# Output of a DFT surrogate for known or invented materials (not first-principles results)

Task: estimate the ML-HSE result for Sr₁₆Al₂₄O₄₉Se₃ (F4̄3m, #216).
Answer: electronic permittivity 2.73

Task: estimate the ML-HSE result for LiAgNpS₃ (Cmcm, #63).
Answer: electronic permittivity 6.26

Q: What does ML-r²SCAN give for LiAg₂US₄ (P2/m, #10)?
A: The electronic permittivity is 9.9.

Task: estimate the ML-r²SCAN result for KNaIn₂Te₄ (P4/mcc, #124).
Answer: electronic permittivity by r2SCAN 7.09

Q: What does ML-r²SCAN and r²SCAN+rVV10 give for KMg2GaSe4 (I-42m)?
A: The electronic permittivity is 4.65.

Task: estimate the ML-HSE06, on the structure from r²SCANh result for BaRu₆O₁₃ (P1̄, #2).
Answer: electronic permittivity in HSE06 10.1

Task: estimate the ML-r²SCAN+U and HSE06 result for Cu₂MoO₄ (P2/c, #13).
Answer: electronic permittivity 6.29

Q: What does ML-r²SCAN give for Cd₄Te₂SeS (C2, #5)?
A: The electronic permittivity by r2SCAN is 6.99.

Task: estimate the ML-HSE result for Ca₂BeZn₃P₄ (P2₁/m, #11).
Answer: electronic permittivity 9.1

Task: estimate the ML-HSE result for Cd₂Si₃Se₇S (P1, #1).
Answer: electronic permittivity 5.66

Q: What does ML-r²SCAN+U and HSE06 give for Zn2IrWO6 (P1)?
A: The electronic permittivity is 6.41.

Task: estimate the ML-r²SCAN result for Ba4In3Sn3F31 (Cm).
Answer: electronic permittivity by r2SCAN 2.25

Task: estimate the ML-HSE result for SrAl₄O₇ (Pmn2₁, #31).
Answer: electronic permittivity 2.63

Task: estimate the ML-HSE06, on the structure from r²SCAN+U result for Mn2HfO6 (R-3).
Answer: electronic permittivity 5.57

Q: What does ML-r²SCAN and r²SCAN+rVV10 give for Cs₂Hg₃Cl₈ (Cm, #8)?
A: The electronic permittivity is 3.08.

Q: What does ML-r²SCAN+U and HSE06 give for Ba₃Fe₅Rh₃O₁₅ (P1, #1)?
A: The electronic permittivity is 5.09.